Properties predicted by machine learning

When CaSnS3 in #148 is calculated with ML-r²SCAN with spin–orbit coupling, the magnitude of the valence-band spin splitting is 0.00 meV.

When Sn2Sb4AuI11 in #2 is calculated with ML-r²SCAN with spin–orbit coupling, the magnitude of the valence-band spin splitting is 0.00 meV.

We ran ML-r²SCAN with spin–orbit coupling on K2Rb4Be2O5 in #12 and found that its magnitude of the valence-band spin splitting is 0.00 meV.

When Li2AcPuO6 in R-3 is calculated with ML-r²SCAN with spin–orbit coupling, the magnitude of the valence-band spin splitting is 0.00 meV.

When SrCa3P4PbS12O4 in Pbcn is calculated with ML-r²SCAN with spin–orbit coupling, the magnitude of the valence-band spin splitting is 0.00 meV.

When Cu2CdGeSeS3 in Cm is calculated with ML-r²SCAN with spin–orbit coupling, the magnitude of the valence-band spin splitting is 0.51 meV.

We ran ML-r²SCAN with spin–orbit coupling on Ag3Li3CdCl8 in #166 and found that its magnitude of the valence-band spin splitting is 0.00 meV.

When double perovskite LiLa2TaO6 is calculated with ML-r²SCAN with spin–orbit coupling, the magnitude of the valence-band spin splitting is 0.00 meV.

When BaBiCuS3 in P21/m is calculated with ML-r²SCAN with spin–orbit coupling, the magnitude of the valence-band spin splitting is 0.00 meV.

When Ra3WO6 in #225 is calculated with ML-r²SCAN with spin–orbit coupling, the magnitude of the valence-band spin splitting is 0.00 meV.

When B2H2Ag3I2N3 in #46 is calculated with ML-r²SCAN with spin–orbit coupling, the magnitude of the valence-band spin splitting is 9.75 meV.

When SiAl2O5 in P3 is calculated with ML-r²SCAN with spin–orbit coupling, the magnitude of the valence-band spin splitting is 0.02 meV.

When Ge14H18Br2N2O2 in P21/c is calculated with ML-r²SCAN with spin–orbit coupling, the magnitude of the valence-band spin splitting is 0.00 meV.

When MgNiF6 in #166 is calculated with ML-r²SCAN with spin–orbit coupling, the magnitude of the valence-band spin splitting is 0.00 meV.

When ScCuSnSeS2 in #63 is calculated with ML-r²SCAN with spin–orbit coupling, the magnitude of the valence-band spin splitting is 0.00 meV.

We ran ML-r²SCAN with spin–orbit coupling on La2AgGaTe5 in #36 and found that its magnitude of the valence-band spin splitting is 2.23 meV.

When SbS8F3 in #30 is calculated with ML-r²SCAN with spin–orbit coupling, the magnitude of the valence-band spin splitting is 0.11 meV.

When Cs2PtBrCl3 in #15 is calculated with ML-r²SCAN with spin–orbit coupling, the magnitude of the valence-band spin splitting is 0.00 meV.

We ran ML-r²SCAN with spin–orbit coupling on Ag2H2CeO4 in C2/m and found that its magnitude of the valence-band spin splitting is 0.00 meV.

We ran ML-r²SCAN with spin–orbit coupling on ZnSO3 in #62 and found that its magnitude of the valence-band spin splitting is 0.00 meV.

When Na3Mg7Si7AsP14 in P3121 is calculated with ML-r²SCAN with spin–orbit coupling, the magnitude of the valence-band spin splitting is 0.03 meV.

When SrBiBS4 in #12 is calculated with ML-r²SCAN with spin–orbit coupling, the magnitude of the valence-band spin splitting is 0.00 meV.

We ran ML-r²SCAN with spin–orbit coupling on AgInS2Se6 in P-31c and found that its magnitude of the valence-band spin splitting is 0.00 meV.

When HoZn3GaO6 in #160 is calculated with ML-r²SCAN with spin–orbit coupling, the magnitude of the valence-band spin splitting is 0.03 meV.